Predictions of a model fitted to DFT for materials that may not exist (not first-principles results):

ML-r2SCAN+rVV10 gives amorphous Al62Si20H18 oxynitride with 20% N (remark: a learned potential made the glass) an E of 143 GPa. ML-r2SCAN+rVV10 predicts that glassy 81.5SiO₂–5.8In₂O₃–12.7HfO₂ (mol%) (remark: a learned potential made the glass) has an E of 69 GPa. ML-r2SCAN+rVV10 gives amorphous Si36P22Y22N20 oxide (remark: a learned potential made the glass) an E of 69 GPa. ML-r2SCAN+rVV10 predicts that glassy Si₄₇H₃₆W₁₇ (2.341 g/cc) (remark: a learned potential made the glass) has an E of 125 GPa. ML-r2SCAN+rVV10 gives glassy Ge₄₅Sb₂₉S₂₆ (remark: a learned potential made the glass) an E of 43.4 GPa. ML-r2SCAN+rVV10 gives glassy 43.6Nb₂O₅–49.6TiO₂–6.8Ta₂O₅ (mol%) (remark: a learned potential made the glass) an E of 84 GPa. ML-r2SCAN+rVV10 gives glassy 71.3ZrO₂–22.3TiO₂–6.4La₂O₃ (mol%) (remark: a learned potential made the glass) an E of 128 GPa. ML-r2SCAN+rVV10 predicts that amorphous Ge26Sc31Se43 (remark: a learned potential made the glass) has an E of 53 GPa. ML-r2SCAN+rVV10 predicts that glassy 32.5Ta₂O₅–29.1ZrO₂–21.2HfO₂–17.2TiO₂ (mol%) (remark: a learned potential made the glass) has an E of 111 GPa. ML-r2SCAN predicts that melt-quenched amorphous Zr₆₇Si₁₉Hf₁₄ (remark: a learned potential made the glass; the modulus is about 15% above a fully relaxed glass's) has an E of 100 GPa. ML-r2SCAN+rVV10 gives amorphous Sb29Ag23Se48 (remark: a learned potential made the glass) an E of 27.4 GPa. ML-r2SCAN+rVV10 gives glassy 48SrO–37.7SiO₂–14.3La₂O₃ (mol%) (remark: a learned potential made the glass) an E of 65 GPa. ML-r2SCAN+rVV10 gives glassy B₀.₇₁Zr₀.₂₉O₁.₁₉₆N₀.₂₉₉ (remark: a learned potential made the glass) an E of 83 GPa. ML-r2SCAN+rVV10 gives glassy P₄₈C₅₂ (2.981 g/cc) (remark: a learned potential made the glass) an E of 322 GPa. ML-r2SCAN+rVV10 predicts that glassy As₃₀Te₂₁S₁₈Se₃₁ (remark: a learned potential made the glass) has an E of 15.7 GPa. ML-r2SCAN+rVV10 gives glassy Hf₀.₉₃Mg₀.₀₇O₀.₈₂₈N₀.₇₃₄ (remark: a learned potential made the glass) an E of 164 GPa. ML-r2SCAN+rVV10 gives glassy 28.7In₂O₃–22.1Al₂O₃–36.1SnO₂–13.1Ga₂O₃ (mol%) (remark: a learned potential made the glass) an E of 123 GPa. ML-r2SCAN predicts that amorphous Zr79N21 (remark: a learned potential made the glass; the modulus is about 15% above a fully relaxed glass's) has an E of 109 GPa. ML-r2SCAN+rVV10 predicts that glassy In₁₇Ge₈₃ (remark: a learned potential made the glass) has an E of 70 GPa. ML-r2SCAN+rVV10 predicts that amorphous Zr38Ta32Si17Ti13 oxide (remark: a learned potential made the glass) has an E of 102 GPa. ML-r2SCAN+rVV10 predicts that glassy 68.5TiO₂–12.4Al₂O₃–19.1SrO (mol%) (remark: a learned potential made the glass) has an E of 106 GPa. ML-r2SCAN+rVV10 gives glassy Si₀.₆₅Zr₀.₃₅O₁.₀₈₅N₀.₆₁ (remark: a learned potential made the glass) an E of 126 GPa. ML-r2SCAN+rVV10 gives amorphous N49H24Ti27 at 2.412 g/cm³ (remark: a learned potential made the glass) an E of 165 GPa. ML-r2SCAN predicts that melt-quenched amorphous Fe₆₂B₂₄Co₁₄ (remark: a learned potential made the glass; the modulus is about 15% above a fully relaxed glass's) has an E of 188 GPa.